Estimates, from a fitted model

Zr2Dy2O7 pyrochlore is characterized by an ML-estimated coefficient of thermal expansion of 9.9 ppm/°C.
EuZnSiO4 / ML-estimated linear expansion coefficient / 9.5 10⁻⁶/K